Machine-learning estimates, not calculations

1. wurtzite GaN, Ga-Fe pair (Ga_i–Fe_i): ML-DFT-HSE06 association energy for Fermi energy at mid-gap (isolated defects minus complex) -0.35 eV
2. monoclinic HfO2, Se-F pair (Se_O–F_O): estimated DFT-HSE06 association energy for Fermi level at the host's own trapped hole's level (isolated defects minus complex) -1.66 eV
3. alpha-Al2O3 in R-3c, #167, K-C pair (K_i–C_Al): estimated DFT-HSE06 association energy for neutral defects (isolated defects minus complex) 4.59 eV
4. diamond-cubic Ge, Cl-C pair (Cl_i–C_Ge): ML-DFT-HSE06 association energy for (C_Ge–Cl_i)× formed from C_Ge× + Cl_i× (isolated defects minus complex) 0.55 eV